| Formula | Theory | Dipole-induced potential shift at the interface [eV] |
|---|---|---|
| cubic LaMg<sub>2</sub>(111) deposited on monoclinic Zn<sub>3</sub>Mo<sub>2</sub>O<sub>9</sub>(001) | ML-r²SCAN+rVV10 | -0.8 |
| rhombohedral TlErS<sub>2</sub>(0001) deposited on cubic C(111), lattice match 3 | ML-r²SCAN+rVV10 | -1.8 |
| antiperovskite K<sub>3</sub>OI(100) deposited on cubic ScPtSb(100) | ML-r²SCAN+rVV10 | -2.8 |
| rhombohedral PdCoO<sub>2</sub>(0001) deposited on rhombohedral BaTiO<sub>3</sub>(11-20) | ML-r²SCAN+rVV10 | 0.8 |